DyAuSn [P63mc] was studied in ML-r2SCAN, where its elastic stiffness constant C12 equals 86 GPa.
Within ML-r2SCAN, rhombohedral Mg3WO6 [R-3, #148] is found to have a predicted hydrostatic deformation potential of the gap (dE_g/dlnV) of -1.6 eV.
Within ML-r2SCAN, Na16MoW7O32 [Fd-3m] (at 300 K) is found to have a frequency below which phonons contribute 90% of κL of 139 cm^-1.
Within ML-HSE06, orthorhombic SbRhO [C222_1, #20] is found to have a predicted lowest direct energy gap with spin–orbit effects of 1.0 eV.